Output of a DFT surrogate for real and hypothetical materials

| crystal | symmetry | case | functional | remark | predicted surface band gap [eV] |
|---|---|---|---|---|---|
| (102) La<sub>2</sub>OTe<sub>2</sub> surface | P4/nmm, #129 | - | ML-r²SCAN+rVV10 | - | 0.59 |
| CsBeNiH3F2 | C2/m | (010) surface | ML-DFT (r2SCAN) | - | 2.20 |
| (110) Na<sub>2</sub>O<sub>6</sub>Sr<sub>2</sub>Te surface | C2/m, #12 | - | ML-DFT (r2SCAN) | - | 2.81 |
| (01-11) Al<sub>2</sub>Br<sub>8</sub>GaIn surface | P-3m1, #164 | - | ML-r²SCAN+rVV10 | - | 3.38 |
| (001) O<sub>8</sub>ReVZn<sub>2</sub> surface | C2, #5 | - | ML-DFT (r2SCAN) | - | 2.55 |
| (01-12) CaN<sub>6</sub>O<sub>24</sub>Zr<sub>4</sub> surface | R-3, #148 | - | ML-DFT (r2SCAN) | - | 3.93 |
| (105) Ag<sub>2</sub>Ba<sub>2</sub>MnO<sub>2</sub>Se<sub>2</sub> surface | I4/mmm, #139 | - | ML-DFT (r2SCAN) | - | 0.66 |
| (01-15) CuLiO<sub>2</sub> surface | R-3m, #166 | - | ML-DFT (r2SCAN) | - | 0.44 |
| (20-1) O<sub>8</sub>TaTi<sub>2</sub>Y surface | C2/m, #12 | - | ML-DFT (r2SCAN) | - | 2.67 |
| (11-20) Ag<sub>3</sub>SmTe<sub>3</sub> surface | R-3, #148 | - | ML-DFT (r2SCAN) | 4f levels left out | 1.21 |
| (110) C<sub>19</sub>H<sub>17</sub>NO<sub>2</sub> surface | P-1, #2 | - | ML-DFT (r2SCAN) | - | 2.47 |
| (100) C<sub>5</sub>H<sub>6</sub>I<sub>3</sub>NaO<sub>7</sub> surface | P2<sub>1</sub>/m, #11 | - | ML-r²SCAN+rVV10 | - | 2.27 |
| (010) GeO<sub>12</sub>PbSe<sub>2</sub>Ti<sub>2</sub> surface | P2, #3 | - | ML-DFT (r2SCAN) | - | 2.70 |
| (110) P<sub>4</sub>Sr<sub>5</sub> surface | Cmce, #64 | - | ML-r²SCAN+rVV10 | - | 0.71 |
| (10-1) O<sub>7</sub>Pd<sub>2</sub>V<sub>2</sub> surface | C2/c, #15 | - | ML-DFT (r2SCAN) | - | 0.69 |
| (0001) O<sub>6</sub>Ti<sub>2</sub>Zr surface | P-31m, #162 | - | ML-DFT (r2SCAN) | - | 3.09 |
| (-211) C<sub>20</sub>Cd<sub>3</sub>Hg<sub>12</sub>N<sub>14</sub>S<sub>6</sub> surface | P-1, #2 | - | ML-r²SCAN+rVV10 | - | 1.75 |
| (10-10) O<sub>2</sub>Zr surface | P3<sub>2</sub>21, #154 | - | ML-DFT (r2SCAN) | - | 4.09 |
| (010) NO<sub>6</sub>Sb<sub>3</sub> surface | Cm, #8 | - | ML-DFT (r2SCAN) | - | 1.97 |
| (131) Cu<sub>4</sub>O<sub>5</sub>Pt surface | Cccm, #66 | - | ML-r²SCAN+U | - | 0.20 |
| (100) Ca<sub>7</sub>In<sub>2</sub>O<sub>13</sub>V<sub>2</sub> surface | C2/c, #15 | - | ML-DFT (r2SCAN) | - | 1.03 |
| LiBaAs | P63/mmc | (0001) surface | ML-DFT (r2SCAN) | - | 0.71 |
| (110) C<sub>8</sub>H<sub>10</sub>BaN<sub>2</sub>O<sub>7</sub> surface | C2/c, #15 | - | ML-r²SCAN+rVV10 | - | 3.85 |
| (02-21) Br<sub>9</sub>Fr<sub>3</sub>Y<sub>2</sub> surface | R-3c, #167 | - | ML-r²SCAN+rVV10 | - | 4.31 |